{"compound": "Ca₃WN₄", "space_group": "Pmn2₁, orthorhombic", "system": "Nb_{W}", "method": "ML-DD-RSH-CAM", "remark": "further charges may be stable", "acceptor level (0/-1) above E_v [eV]": 1.32}